Rough figures, taken from calculations and perturbed at random.

Our approximate r2SCAN+rVV10 with HSE06 band edges estimate of the conduction band offset of MoS2 with respect to SrBi2Ta2O9 for the MoS2(0001) (R3m)/SrBi2Ta2O9(110) (Cmc21) heterojunction is about -0.92 eV.
With approximate r²SCAN, the metastable transition level ε(+2/+1) measured from the VBM for the Ga-N pair (GaSn–NO) in cassiterite (SnO2) is about 0.65 eV.
Applied to the 2D heterostructure WSSe/PbI2 (remark: this method failed a lab check: barrier for holes), approximate r2SCAN+rVV10 with HSE06 band edges gives the valence band offset of PbI2 with respect to WSSe as about -1.29 eV.
For the Eb (positive = bound) for neutral pair from neutral constituents of the O-Ta pair (OS–TaMo) in 2H-MoS2, approximate HSE yields 0.08 eV.
Note that the approximate r²SCAN GB segregation free energy for the Ti(Ta) alloy at 850 K is -0.23 eV.
Going by approximate r2SCAN+rVV10 with HSE06 band edges, the valence band offset of BaTe3 with respect to PbZrO3 for the BaTe3(001) (P-421m)/PbZrO3(001) (Pbam) heterojunction should be 0.32 eV.
Note that the approximate r²SCAN GB segregation free energy for the Ti(Ca) alloy at 500 K is -0.18 eV.
The entry for the N-O pair (NS–OS) in 2H-WS2 (P63/mmc) records the approximate HSE Eb (positive = bound) for EF at the CBM as 0.20 eV.
With the approximate r2SCAN with HSE06 band edges functional, the n-SBH for a ScRe2/β-Ga2O3(-201) Schottky junction (remark: this method failed its lab check) works out to -0.3 eV.
[approximate r²SCAN] The metastable transition level ε(−1/−2) measured from the VBM for Ti on In's site next to a vacancy of In in bixbyite In2O3 (Ia-3) is 1.3 eV.
Note that the approximate r2SCAN with HSE06 band edges n-SBH for a ZrNi3/AlGaAs2(001) Schottky junction (remark: this method failed its lab check) is about 0.7 eV.
The metastable transition level ε(+2/+1) measured down from the CBM obtained with approximate HSE for the Ba-S pair (BaHf–SO) in monoclinic HfO2 is 2.65 eV.
The approximate HSE06 + spin-orbit coupling prediction for the conduction band offset of Si0.03125Ge0.875Sn0.09375 with respect to Ge of the Ge/Si0.03125Ge0.875Sn0.09375 heterojunction on a (001) Si0.5Ge0.5 substrate is about -0.06 eV.
